Estimates, from a fitted model

# ML-estimated lattice constant a [Å]; ML-estimated volume per atom [Å³/atom]; ML-estimated bulk modulus [GPa]; ML-estimated total thermal conductivity [W/(m K)]; ML-estimated Debye temperature θ_D [K]
Li1.14Mg1.83Al4.74Sn1.17Ti0.06O12 (P63/m): 7.34 9.9 162 4.2 690
Si₀.₉₉Al₀.₀₁O₂ (P4₂/mnm): 4.176 7.8 317 72 1199
SmCo₂Al₂ (I4/mmm): 3.986 16.4 94 25 388
Mn3Cu0.89Ag0.11Sb0.91 (Pm-3m): 4.501 16.1 74 7.7 292
AgSn₂(VO₄)₃ (R3̄c): 8.69 14.4 95 2.8 385
KCu₀.₃Ni₀.₇F₃ (Pm3̄m): 4.812 13.2 71 3.3 413
CoHg(SCO)₄ (I4̄): 11.17 19.6 16.0 2.0 198
La₂Co₇B₃ (P6/mmm): 5.264 12.6 158 10 396
Be₂GaO₃F (R3̄c): 6.168 9.6 141 9 683
Ho₂Si₂S (P4/mbm): 6.033 20 96 14 375
As₂NiPd₂ (I4/mmm): 4.060 14.8 136 23 245
Nb10Si6C (P-31m): 7.49 15.4 202 18 499
Sc₂Co₂₁P₆ (Fm3̄m): 10.58 11.5 203 2.7 444
Y₀.₆₃Yb₀.₃₇PO₄ (I4₁/amd): 7.26 12.0 141 5.8 527
Fe0.31Zn0.69O (Fm-3m): 4.246 10.4 170 4.8 469
YTeF (P4/nmm): 4.188 23 53 3.3 257
C₂RuSi (F4̄3m): 3.895 10.9 225 34 543
Ta₁.₇₆Ti₁.₂₄Al₀.₈₁C₂ (P6₃/mmc): 3.053 12.8 217 24 523
TiCuGe (P6̄2m): 5.729 14.6 134 7.3 409
TaTiCd (Im3̄m): 3.504 18.5 120 20 276
Nd₀.₆Sr₀.₄B₆ (Pm3̄m): 6.202 10.0 170 46 779
MgSn7Ir3 (R-3c): 7.89 21 115 9 258
Fe4SiNiO2 (I4/mcm): 5.658 10.8 160 10 414
Mn0.093Al0.837B2 (P6/mmm): 3.784 8.5 178 69 891